Machine-learning estimates, not calculations

According to ML-predicted HSE, Si on Ga's site next to Ti on Zn's site in InGaZnO4 in P2/m (an ordered alloy) has a binding energy (positive if they attract) (between neutral defects) of -0.48 eV.